Output of a DFT surrogate (not calculations).

ML-r²SCAN gives monoclinic NpCs3Br6 (Cm, monoclinic) an ε∞ (r2SCAN) of 2.8. ML-HSE gives monoclinic Ta4HoNaO12 (C2/c, monoclinic) a high-frequency relative permittivity of 4.2. ML-HSE predicts that monoclinic PdZn2HgO4 (P2/m, monoclinic) has a high-frequency relative permittivity of 5.4. ML-r²SCAN and r²SCAN+rVV10 gives triclinic Pb2Se5 (P1, triclinic) a high-frequency relative permittivity of 15. ML-r²SCAN+U and HSE06 gives cubic WMnBa2O6 (Fm-3m, cubic) a high-frequency relative permittivity of 4.4. ML-r²SCAN gives orthorhombic MnMg3Ca2P4 (Pmmn, orthorhombic) a high-frequency relative permittivity of 8.0. ML-HSE06, on the structure from r²SCAN gives NiCr2GeO6 (R3) an optical dielectric constant ε∞ calculated with HSE06 of 4.7. ML-HSE predicts that orthorhombic Ni12Co3MnO16 (Amm2, orthorhombic) has a high-frequency relative permittivity of 5.3.